Surrogate-model predictions

- NdOBr(001)/LiF(100) interface: surrogate r2SCAN+rVV10 work of separation 0.2 J/m²
- V(110)/Cu$_2$GeTe$_3$(010) interface: surrogate r2SCAN+rVV10 work of separation 2.5 J/m²
- Pm-3m BaMoO3(111) on Fm-3m K2Te(111): surrogate r2SCAN+rVV10 (remark: this method failed a lab check: work of separation) work of separation 0.8 J/m²
- La(111) on Ta2O5(110) (B-type pentoxide structure): surrogate r2SCAN+rVV10 (remark: this method failed a lab check: a work of adhesion's change between two substrates) work of separation 2.4 J/m²
- Nb$_3$Si(110)/TaN(10$\bar{1}$0) [P$\bar{6}$2m] interface: surrogate r2SCAN+rVV10 work of separation 5.4 J/m²
- P63/mmc Ti3Al(10-10) on Imm2 Cu2GeTe3(010): surrogate r2SCAN+rVV10 work of separation 2.3 J/m²
- CuInS$_2$(110)/Ca$_3$VN$_3$(001) interface: surrogate r2SCAN+rVV10 work of separation 1.4 J/m²
- BiTi$_8$O$_7$(010)/Tm(0001) interface: surrogate r2SCAN+rVV10 work of separation 2.8 J/m²
- FeRh(100)/PdSe$_2$(001) interface: surrogate r2SCAN+rVV10 (remark: this method failed a lab check: work of separation) work of separation 2.6 J/m²
- Sb$_2$Te$_3$(0001)/trigonal GeO$_2$(10$\bar{1}$0) interface: surrogate r2SCAN+rVV10 work of separation 0.6 J/m²
- Fm-3m YPo(100) on F-43m GaSb(100): surrogate r2SCAN+rVV10 (remark: this method failed a lab check: work of separation) work of separation 1.1 J/m²
- P-3m1 TiSe2(0001) on Pmmn Ag3Sn(100): surrogate r2SCAN+rVV10 work of separation 0.7 J/m²
- MoB(001)/Co$_2$B(101) interface: surrogate r2SCAN+rVV10 work of separation 4.9 J/m²
- Mo(100)/CaSO$_4$(001) interface: surrogate r2SCAN+rVV10 (remark: this method failed a lab check: work of separation) work of separation 0.7 J/m²
- Gd$_2$BiO$_2$(101)/GaAs(110) interface: surrogate r2SCAN+rVV10 (remark: this method failed a lab check: work of separation) work of separation 0.7 J/m²
- NbAs$_2$(001)/HfRu(110) interface: surrogate r2SCAN+rVV10 work of separation 3.6 J/m²